Calculated results with some random noise added

The Si-on-Al substitution and substitutional Ti on the Al site on neighbouring sites in α-Al2O3 (R-3c) was studied in approximate HSE06 (remark: some electrons of Si_Al(-2) may be the host's own), where its reaction energy gain for Si_Al(-2) + Ti_Al(-1) → Si_Al–Ti_Al(-3) equals 0.03 eV. Within approximate r2SCAN, interstitial Zr atoms with charge +4 in GaN (wurtzite) (remark: In r2SCAN a form with the displaced host atom further from the guest, or the host further rearranged, lies up to 0.2 eV below the lowest compact form) is found to have a migration barrier (within the (0 0 1) plane) of 1.58 eV. B on Si's site next to interstitial Li in silicon was studied in approximate HSE06, where its binding energy (positive if they attract) (Fermi level at the valence band's top) equals 0.56 eV. The interstitial Al atom, q = +1 in zinc-blende ZnS was studied in approximate r2SCAN, where its long-range migration barrier (in all three dimensions) equals 0.77 eV. The V_O-V_O pair in rhombohedral LaAlO3 was studied in approximate HSE06, where its pair binding energy at total charge +2 equals -0.34 eV. A complex of S at a C site and a C atom at an interstitial site in diamond was studied in approximate HSE06 (remark: the host may rearrange around S_C–C_i(0); the host may rearrange around S_C–C_i(-1)), where its energy of the 0/-1 transition below the conduction band bottom equals 0.83 eV. The C_O substitutional defect in the first coordination shell of substitutional F on the O site in monoclinic HfO2 was studied in approximate HSE06 (remark: C_O–F_O(+5) may not be converged), where its thermodynamic +5/+4 level above the valence band equals 1.67 eV. Within approximate HSE06, the Si_Ga-V_Ga complex in zinc-blende GaP (remark: Si_Ga–v_Ga can rearrange into a lower defect; v_Ga can rearrange into a lower defect) is found to have an energy lowering upon pairing, Si_Ga(+1) + v_Ga(-2) → Si_Ga–v_Ga(-1) of 0.66 eV. A complex of substitutional Ta on the Mo site and a single O atom replacing S at nearest-neighbour separation in 2H-MoS2 (P63/mmc) was studied in approximate HSE06, where its binding energy (Fermi level at the valence band's top) equals 0.26 eV. The Na-on-Mg substitution directly beside a single Mg vacancy in MgO (Fm-3m) was studied in approximate HSE06, where its binding energy associated with Na_Mg(-1) + v_Mg(0) → Na_Mg–v_Mg(-1) equals 0.73 eV. Within approximate HSE06, the Ga vacancy in the first coordination shell of the O monovacancy in InGaZnO4 (P2/m) (an ordered alloy) (remark: the host may rearrange around v_Ga(0); v_Ga can rearrange into a lower defect) is found to have a Fermi-level-dependent binding energy at mid-gap of 2.71 eV. Within approximate HSE06, the C-on-P substitution paired with one C atom in place of a host P atom at nearest-neighbour distance in zinc-blende InP is found to have a charge-conserving binding energy for C_P(-1) + C_P(-1) → C_P–C_P(-2) of 0.01 eV. A complex of a vacancy left by a missing O atom and the W-on-Hf substitution at nearest-neighbour separation in Hf0.5Zr0.5O2 in hafnia's polar orthorhombic form, with Hf and Zr in alternate (001) planes was studied in approximate HSE06, where its +3/+2 level relative to the VBM equals 3.19 eV. Within approximate HSE06, a nearest-neighbor pair of aluminum in place of one zinc atom and aluminum replacing a zinc atom in wurtzite ZnO is found to have a binding energy evaluated at the valence band's top of -1.09 eV. Within approximate HSE06, a B atom occupying a Si site beside an As_Si substitution in α-quartz SiO2 (P3221) (remark: the host may rearrange around As_Si–B_Si(-2)) is found to have a stabilization energy of the pair in As_Si(-1) + B_Si(-1) → As_Si–B_Si(-2) of -0.44 eV. Within approximate r2SCAN, interstitially diffusing Li, q = +1 in rhombohedral YOF (remark: The lowest form's or the saddle's largest moves, in the smaller cell and then in HSE06, add up to over 0.8 Å, so HSE06's value is less sure) is found to have a migration energy (within the (0 0 1) plane) of 1.92 eV. A nearest-neighbor pair of Si substituting for As and Ga substituting for As in zinc-blende GaAs (F-43m) was studied in approximate HSE06, where its pair binding energy (Ga_As(-2) + Si_As(-1) → Ga_As–Si_As(-3)) equals -0.26 eV. Within approximate HSE06, the nearest-neighbour configuration of the Si_Sc substitutional defect and a single Mg atom replacing Sc in bixbyite Sc2O3 is found to have a +2/+1 thermodynamic level (from VBM) of 0.23 eV. Within approximate r2SCAN, the +2 state of mobile interstitial Be in Y3Al5O12 (garnet) is found to have a migration barrier (in all three dimensions) of 0.97 eV. Si on interstitial sites in charge state 0 in cubic BN was studied in approximate r2SCAN (remark: At the highest saddle the closed shell isn't the lowest electronic state), where its migration barrier (in all three dimensions) equals 5.64 eV. A Sr vacancy in tetragonal SrTiO3 was studied in approximate HSE06 (remark: sensitive to the host's soft mode; the perfect host can distort, which the reference lacks; the host may rearrange around v_Sr(0)), where its CBM-referenced depth of ε(0/-2) equals 3.04 eV. Within approximate HSE06, a single F interstitial directly beside an interstitial F atom in diamond-cubic Ge (Fd-3m) is found to have a pair binding energy for a Fermi level at mid-gap of 0.09 eV. Within approximate HSE06, the Sr_La-Sr_La complex in hexagonal La2O3 is found to have a binding energy when E_F lies at mid-gap of -0.27 eV. A complex of a Nb_Zr substitution and interstitial O in monoclinic ZrO2 (P21/c) was studied in approximate HSE06, where its defect-pair binding energy for Nb_Zr(0) + O_i(-2) → Nb_Zr–O_i(-2) equals 0.31 eV.